NbRh3 deposited on β-Ga2O3 (-201) by ML-r²SCAN with HSE06 band edges (remark: this method failed a lab check) -> ΦBn 0.39 eV